These calculated values have been blurred a little, so none is exact

monoclinic HfO2 (P21/c, #14), (Li_i–Si_Hf) defect complex by approximate HSE06 (remark: some electrons of Si_Hf(-2) may be the host's own; some electrons of Li_i(-1) may be the host's own) → binding energy (positive if they attract) (Fermi level at the conduction band's bottom) 1.22 eV
zinc-blende GaP (F-43m), S on P's site next to Te on P's site by approximate HSE06 (remark: the host may rearrange around S_P–Te_P(0)) → binding energy (positive if they attract) (Fermi level at the conduction band's bottom) 1.11 eV
diamond cubic Si, (N_Si–Ge_Si) defect complex by approximate HSE06 → binding energy (positive if they attract) (Ge_Si(0) + N_Si(-1) → Ge_Si–N_Si(-1)) 0.24 eV
wurtzite AlN (P63mc), Li on Al's site next to a vacancy of N by approximate HSE06 → binding energy (positive if they attract) (Fermi level at the valence band's top) 1.32 eV